Estimates, from a fitted model

# ML-estimated elastic constant C12 [GPa]; ML-estimated formation energy [eV atom⁻¹]; ML-estimated highest phonon frequency [cm⁻¹]
Al₀.₈Co₁.₈₉₆Pb₄.₄₂₄W₀.₈₈ = 53 0.11 294
Al₀.₈Co₆.₃₂W₀.₃₅₂Pt₀.₅₂₈ [#221] = 157 -0.15 329
Dy₀.₂Ho₀.₈ = 26.5 -0.08 132
Co₃Fe₀.₇Ga₀.₃ = 151 -0.11 295
TiW₂O₈ = 74 -2.46 1040
Cs₀.₃₁Ge₀.₆₉ = 13.9 -0.25 277
YLuAl₄Ni = 44.7 -0.61 348
BaNi₂B₂C [#139] = 91 -0.29 962
Cs₅Ba₂S₂Br₅Cl₁₂ = 9.8 -1.68 379
La₀.₂₇Gd₀.₇₃ = 23.2 -0.08 119
Mg₀.₉₈Cu₀.₀₂H₂O₂ = 42.4 -1.90 4125
Ir₀.₉₃Sn₀.₀₇O₂ = 242 -0.91 773
Al₀.₈Co₆.₃₂W₀.₇₀₄Mo₀.₁₇₆ = 163 -0.08 319
KBaF₃ = 22.8 -3.67 303
Sr(HO)₂ = 29.1 -2.01 3942
LiGa10 = 31.7 -0.12 297
H₆O₄Sr = 24.4 -1.51 3927
Lu₃Se = 37.8 -0.95 168
PrNi₂.₉Ge₀.₁ = 91 -0.33 276
Fe(HSe)₃ = 17.3 -0.20 1974
YSi1.5865Ni0.0835 = 55 -0.75 415
ZnSe3S2 = 12.5 -0.26 383
PNbV = 163 -0.89 449
BaY₄S₇ = 42.1 -2.40 354